This document contains no calculations or measurements, only machine-learned estimates of what each named method would give. Some random noise has been added.

For the binding energy Eb for neutral defects (energy released on pairing) for the complex formed by N in an interstitial position and F in an interstitial position in diamond-cubic germanium (Fd-3m), the surrogate hybrid DFT (HSE06) value is about 1.7 eV.
Result for a monovacancy with one Mg and three Ga substituted in its first shell in Si, surrogate hybrid DFT (HSE06) level, total binding energy (neutral cluster relative to all its separate neutral parts, positive if bound): 6.14 eV.
Going by surrogate hybrid DFT (HSE06), the E$_{bind}$ (energy cost of separating the pair) for neutral pair from neutral constituents for Bi on Ge's site next to Mn on Ge's site in diamond-cubic Ge (Fd-3m) should be 1.5 eV.
Property: separation energy per unit area (after relaxation, impurity kept on the side that minimizes the energy); system: strontium(111) on tantalum hemicarbide (011̄1) with Cl impurities at 9.3e14 cm⁻² trapped beneath the film (remark: not checked against measurements); surrogate DFT (r2SCAN) value: 0.7 J/m^2.
Note on the vacancy-Li pair (V_Si–Li_i) in 4H-SiC: binding energy (positive if they attract) (between neutral defects) with surrogate hybrid DFT (HSE06) is 4.8 eV.
